# Machine-learning estimates for possibly hypothetical materials (not calculations)

ML-DFT (r2SCAN) gives the La–Ge antisite pair in La₈Sc₄Cu₂Ge₇ (lanthanum scandium copper germanide) (Fm-3m) (charge: 0) an energy to exchange two nearby atoms of 3.03 eV. ML-DFT (r2SCAN) predicts that P and Sn on each other's sites in P3SnO6 (R-3) (charge: 0) has an energy to exchange two nearby atoms of 3.56 eV. ML-DFT (r2SCAN) predicts that the F–Bi antisite pair in CaBiO(CO₃)F (Pca2₁) (charge: 0) has an energy to exchange two nearby atoms of 4.80 eV. ML-DFT (r2SCAN) predicts that the Sc–Cr antisite pair in Ac₃Sc₂CrO₉ (actinium scandium chromium oxide) (R-3m) (charge: 0) has an energy to exchange two nearby atoms of 0.48 eV. ML-DFT (r2SCAN) predicts that the Ta–Ti antisite pair in TiTaN₂ (titanium tantalum nitride) (P4/mmm) (charge: 0) has an energy to exchange two nearby atoms of -0.29 eV. ML-DFT (r2SCAN) predicts that the Nb–B antisite pair in Ta₂NbB₄ (tantalum niobium boride) (Immm) (charge: 0) has an energy to exchange two nearby atoms of 7.06 eV. ML-DFT (r2SCAN) predicts that the Ag–Ir antisite pair in Y₂IrAgN (yttrium iridium silver nitride) (P4/mmm) (charge: 0) has an energy to exchange two nearby atoms of 1.80 eV. ML-DFT (r2SCAN) gives the Hf–Ni antisite pair in intermetallic ScNi₂Hf (Fm-3m) (charge: 0) an energy to exchange two nearby atoms of 2.11 eV. ML-DFT (r2SCAN) gives the Mg–Zn antisite pair in Na₂Mg₄ZnS₁₀ (sodium magnesium zinc sulfide) (P2₁2₁2) (charge: 0) an energy to exchange two nearby atoms of 0.13 eV. ML-DFT (r2SCAN) predicts that the Mo–Au antisite pair in Ba₄Mo₇Au₂₉O₂₉ (barium molybdenum gold oxide) (Cm) (charge: 0) has an energy to exchange two nearby atoms of 3.80 eV. ML-DFT (r2SCAN) gives the Hf–Ga antisite pair in intermetallic Hf₂NbGa₂ (P4/mbm) (charge: 0) an energy to exchange two nearby atoms of 2.92 eV. ML-DFT (r2SCAN) gives the Ag–Y antisite pair in intermetallic YAgIn (P-62m) (charge: 0) an energy to exchange two nearby atoms of 1.91 eV. ML-DFT (r2SCAN) predicts that the Ga–Fe antisite pair in Fe₂GaC (iron gallium carbide) (P6₃/mmc) (charge: 0) has an energy to exchange two nearby atoms of 2.32 eV. ML-DFT (r2SCAN) predicts that Te and O on each other's sites in CeTe3O8 (Ia-3) (charge: 0) has an energy to exchange two nearby atoms of 5.63 eV. ML-DFT (r2SCAN) gives the Sc–O antisite pair in Sc₅O₂ (scandium oxide) (Fm-3m) (charge: 0) an energy to exchange two nearby atoms of 5.37 eV. ML-DFT (r2SCAN) gives the Nb–Zn antisite pair in intermetallic NbCoZn (F-43m) (charge: 0) an energy to exchange two nearby atoms of 1.26 eV.